# Properties predicted by machine learning

Compound & Space group & Functional & Electron-phonon resistivity at 300 K [μΩ-cm] \\
\hline
Al3Co3Si4Ni2 & I-42m, tetragonal & ML-r²SCAN & 14 \\
Zr6ZnBi2 & P-62m & ML-r²SCAN & 53 \\
GaZn2 & I4/mcm, tetragonal & ML-r²SCAN & 9 \\
Y2PdGe2 & I4/mmm, tetragonal & ML-GGA-PBEsol & 48 \\
BaVP & P213, cubic & ML-PBEsol + spin-orbit coupling & 146 \\
V2WCr2 & I-4, tetragonal & ML-r²SCAN & 12 \\
Mg6AuGa5 & Cmmm, orthorhombic & ML-r²SCAN & 9 \\
Hf10Ti5N12 & I4/m, tetragonal & ML-GGA-PBEsol & 42 \\
ReRh3Si4 & Cmc21, orthorhombic & ML-r²SCAN & 53 \\
Ir3Al4 & R-3m, rhombohedral & ML-r²SCAN & 12 \\
SbHfS & P213 & ML-r²SCAN & 62 \\
Zr7CrSn7Sb2W7 & P-1, triclinic & ML-PBEsol + spin-orbit coupling & 109 \\
InSnSb & Pnma, orthorhombic & ML-PBEsol + spin-orbit coupling & 35 \\
Si2AlN & P63/mmc, hexagonal & ML-GGA-PBEsol & 23 \\
Hf4Ti3TcN7 & P-1, triclinic & ML-r²SCAN & 49 \\
Na2Sr2ThZn4Ga2Si3 & P-6m2, hexagonal & ML-r²SCAN & 52 \\
Zr10ZnB3C & R-3m, rhombohedral & ML-r²SCAN & 122 \\
Ta5NbGe3C & C2/m, monoclinic & ML-r²SCAN & 53 \\
Hf2Fe4Sb2Rh3 & F-43m, cubic & ML-PBEsol + spin-orbit coupling & 96 \\
Hf5Mg4 & P3121, trigonal & ML-GGA-PBEsol & 76 \\
MnCu3 & I4/mmm, tetragonal & ML-GGA-PBEsol & 5 \\
Zr2NbIr & P4/mmm & ML-r²SCAN & 24 \\
NiRh2In3 & P-3m1, trigonal & ML-r²SCAN & 14 \\
HoAu3Ga7 & I4mm, tetragonal & ML-r²SCAN & 26 \\
Ni3Be2Si4 & Imm2, orthorhombic & ML-r²SCAN & 12 \\
LuAl2RhZn2 & Cmmm, orthorhombic & ML-r²SCAN & 17 \\
zirconium trialuminide & I4/mmm, tetragonal & ML-r²SCAN & 11 \\
CaP2 & P21/m, monoclinic & ML-r²SCAN & 84 \\
TaNb6InN5 & Pmm2, orthorhombic & ML-r²SCAN & 49 \\
Ni3Pd & P2/c, monoclinic & ML-GGA-PBEsol & 3.0 \\
Nb2InB3 & Cmmm & ML-r²SCAN & 23 \\
PrPtAs & P63mc, hexagonal & ML-r²SCAN & 65 \\